Rough figures, taken from calculations and perturbed at random.

The approximate hybrid DFT (HSE06) value of the (-/3-) charge transition level below the CBM for the vacancy–Li complex (Vac<sub>Hf</sub>–Li<sub>i</sub>) in m-HfO<sub>2</sub> (remark: the atom fills the vacancy) is about 4.31 eV.
The approximate DFT (r2SCAN) result for the (2+/0) charge transition level above the VBM of the Se–Sn complex (Se<sub>As</sub>–Sn<sub>Ga</sub>) in cubic GaAs is about 0.85 eV.
The approximate r2SCAN (VASP, relaxed, k points: 4, spin orbit: False) number for the change in electron barrier height (ΔΦ<sub>B</sub>,n) of In for Si in plane 4 (site 4, with 4 Si as neighbours) at a contact of amorphous Pt0.50Si0.50 on Si, sample 3 is about -0.38 eV.
Next is Ge on Si's site next to S on O's site in alpha-quartz SiO2 (P3221), where approximate hybrid DFT (HSE06) puts the binding energy of the complex for neutral pair from neutral constituents (positive means attraction) at about 0.32 eV.
The approximate hybrid DFT (HSE06) data give the metastable (0/-) charge transition level below the CBM for La on Hf's site next to La on Hf's site in HfZrO4 (Pc, an ordered alloy) (remark: the host may rearrange around La_Hf–La_Hf(0); La_Hf–La_Hf can rearrange into a lower defect) as about 4.16 eV.
For reference, the approximate hybrid DFT (HSE06) (2-/3-) charge transition level below the CBM for the F–vacancy complex (F<sub>O</sub>–Vac<sub>O</sub>) in A-La<sub>2</sub>O<sub>3</sub> is 0.19 eV.
Approximate hybrid DFT (HSE06) puts the metastable (4+/3+) charge transition level above the VBM for the Cl–Ga complex (Cl<sub>O</sub>–Ga<sub>Zr</sub>) in m-ZrO<sub>2</sub> (remark: the host may rearrange around Cl_O–Ga_Zr(+4)) at about 0.99 eV.
Q: What is the approximate hybrid DFT (HSE06) binding energy of the complex for neutral pair from neutral constituents (positive means attraction) for Bi on Si's site next to Sn on Si's site in diamond cubic Si (Fd-3m)? A: about -0.09 eV.
Our approximate DFT (r2SCAN) estimate of the energy of segregation from the silicon interior to the interface for the lithium interstitial defect at the interface formed by Si<sub>0.5</sub>Ge<sub>0.5</sub> on the (001) face of silicon (at a coverage of 1.69 × 10¹⁴ atoms cm⁻²) (remark: the alloy is an ordered stand-in) is about -0.03 eV.
The approximate DFT (r2SCAN) functional places the E<sub>bind</sub> of the vacancy-impurity complex (attractive if > 0) for vacancy-assisted diffusion of substitutional Ag on Pt sites in fcc Pt (Fm-3m) at about -0.04 eV.
This section concerns the 2D heterostructure PtTeS/WSTe (remark: unreliable, as it has next to no gap; this method failed a lab check: barrier for holes), whose valence band offset (WSTe relative to PtTeS) in approximate r2SCAN+rVV10 with HSE06 band edges is 0.99 eV.
The max. E<sub>TS</sub> over solute jumps for vacancy-assisted diffusion of substitutional Ge on Mo sites in bcc Mo (Im-3m), according to approximate DFT (r2SCAN), is 0.9 eV.
